# ML estimates for known or invented materials (not simulated directly)

Compound, Symmetry, Theory, Estimated band gap [eV]
TiCrCu4, P6/mmm, ML-HSE, 0.00
CrAgSiS4, Imma, ML-HSE, 1.86
SnWTeO8, P2, ML-HSE, 3.70
B2C4NO2F19, P21, ML-HSE, 5.42
GeTeS, I-42d, ML-HSE, 1.73
C22H24RhN4O4, P-1, ML-HSE, 2.73
Li20Sr10GaV8Rh36(Rh2)2, P1, ML-HSE, 0.00
C8H6AgN3O2, P21/c, ML-HSE, 3.30
AlIn3Li4S8, R-3m, ML-HSE, 2.56
HfY3SrN5, Immm, ML-HSEsol, 1.12
CaCuF5, Cm, ML-HSE, 3.38
ZnHgSi2N4, I-4, ML-HSE, 2.69
RhPtIr2Ni3, P42/mnm, ML-HSE, 0.00
HfInSbS5, Pnma, ML-HSE, 1.82
Cu3FeMn3ZrO12, I4/mmm, ML-HSE, 0.04
Ni7Al3HfAs3P4, P-3m1, ML-HSE, 0.00